A fitted model's guesses for possibly hypothetical materials (not first-principles results).

We ran ML-DD-RSH-CAM on S vacancy in Si2Bi2S6 (space group Pc) (remark: further charges may be stable) and found that its (0/−) level relative to the valence band maximum is 2.1 eV. When interstitial Y in Y3SbO6 (space group R-3) is calculated with ML-HSE06 (remark: further charges may be stable), the (0/−) level relative to the valence band maximum is 1.8 eV. When O_{Cl} in monoclinic Cd₂AsCl₂ (space group P2₁/c, monoclinic) is calculated with ML-HSE06 (remark: further charges may be stable), the (0/−) level relative to the valence band maximum is 0.0 eV. We ran ML-DD-RSH-CAM on Mg on Ga's site in In3GaO6 (space group Ia-3) (remark: further charges may be stable) and found that its (0/−) level relative to the valence band maximum is 1.4 eV. We ran ML-r2SCAN with HSE06 band edges on Eu on Sc's site in Sc2Mo3O12 (space group Pbcn) (remark: further charges may be stable) and found that its (0/−) level relative to the valence band maximum is 4.1 eV. We ran ML-r2SCAN with HSE06 band edges on V_{Rb} in trigonal RbSbAs₂S₈ (space group P3̄, trigonal) (remark: further charges may be stable) and found that its (0/−) level relative to the valence band maximum is 0.4 eV. We ran ML-DD-RSH-CAM on Li_{Ba} in rhombohedral Li₁₃NaBa₃KAs₇ (space group R3̄m, rhombohedral) (remark: further charges may be stable) and found that its (0/−) level relative to the valence band maximum is 0.1 eV. We ran ML-r2SCAN with HSE06 band edges on F_{S} in rhombohedral Pt₂RbS₃ (space group R3̄m, rhombohedral) (remark: further charges may be stable) and found that its (0/−) level relative to the valence band maximum is 1.7 eV.